Estimates, from a fitted model

# ML-estimated mean atomic volume [Å³]; ML-estimated hardness [GPa]; ML-estimated Debye temperature [K]; ML-estimated thermal conductivity [W m⁻¹ K⁻¹]; ML-estimated melting point [kelvin]
K₂Ho₂B₂TeO₁₀ | 13.02, 6.1, 420, 1.7, 1700
ZnSi₂(VO₅)₂ | 12.00, 8.4, 530, 2.9, 1400
Ca₀.₉₄Pb₀.₀₆Br₂ | 32.9, 0.58, 170, 1.2, 1000
BBi₃Rh | 22.8, 2.20, 150, 6.7, 840
CaSn4 | 27.0, 1.34, 190, 23, 770
GdF2 | 15.05, 4.35, 300, 3.4, 1600
Fe₂Al₃Si₃H₃O₁₄ | 9.82, 8.7, 640, 3.3, 1400
Li18CrCo3I3Cl24 | 20.1, 1.13, 270, 1.1, 750
SrMn₂NdO₆ | 11.35, 10.0, 490, 10, 2000
Gd₆KSe₂ | 30.3, 1.82, 180, 1.9, 1600
Mn₂Al₄ZnC₁₁O₁₄ | 15.36, 5.2, 420, 4.1, 1200
La₂Fe₄S₉ | 20.6, 2.15, 280, 2.6, 1500
TiNb6Cd3S20 | 21.1, 2.28, 260, 2.1, 1300
K₄SiSb₂F₁₄ | 16.24, 1.52, 230, 0.76, 700
InH₆C₄As₃ | 15.39, 1.87, 180, 3.1, 480
TaBr₄F | 29.4, 1.22, 120, 0.74, 490
NdCu₃C | 14.48, 4.14, 300, 18, 1400
HfPbSe₃ | 26.3, 1.39, 170, 0.8, 1400
CsInAs₃H₅O₁₂ | 13.25, 2.46, 290, 1.7, 870
Ag₄Hg₆AsN₂IF₆ (Pa3̄) | 19.08, 1.33, 140, 0.48, 710
Mo₃B₇ClO₁₃ (F4̄3c) | 9.50, 15.0, 720, 11, 1500
BaPr₂PH₃O₃ | 15.98, 4.36, 300, 1.8, 1500
Al1.34Ga0.66O3 | 9.10, 18.7, 810, 10, 2000
Ni2CoO3 | 9.35, 5.7, 550, 14, 2000
Ba₂Fe₂Ge₅HS₁₅ | 22.6, 2.83, 250, 0.9, 1100
LiTl₃W₂O₈ | 17.33, 2.06, 170, 0.9, 920
MoH5C5Cl3 | 14.02, 1.68, 210, 2.5, 490
LiFeBr₃ | 24.0, 0.89, 170, 1.1, 710
ZnGa₂As | 20.7, 3.23, 270, 6.4, 690
YC₁₀F₇ | 14.20, 2.88, 250, 2.9, 650
Sm₄Al₂₁Pd₁₀ | 17.05, 7.7, 400, 27, 1600
Ru0.95Re0.05Ge (P213) | 14.24, 9.4, 380, 5.0, 1800